Values estimated by a neural network for possibly hypothetical materials.

Crystal & Space group & System & Method & Remark & Result \\
\hline
BaSr3Co8O16 & Pnma & - & ML-DFT-r2SCAN & - & shear modulus 62 GPa \\
Nb2Co2GaSb & I-42d & K_i center & an ML model of the study of a defect (r2SCAN, against HSE06's band edges) & further charges may be stable & defect's formation energy in mid-gap, under the growth that favours it 6.8 eV \\
Sn3Te2S & P-3m1 & - & ML-r2SCAN+rVV10, from the Fermi surface & - & mean plasma frequency 0.9 eV \\
tetragonal SnO2(100) on a trigonal BaMg2P2(0001) substrate & - & - & ML-r2SCAN+rVV10 with HSE06 band edges & - & valence offset (film less substrate) -2.9 eV \\